Surrogate-model predictions

Cmcm ScGe(001)/I41md NbAs(101) junction | surrogate r2SCAN+rVV10 | work of separation W_sep: 2.31 J/m2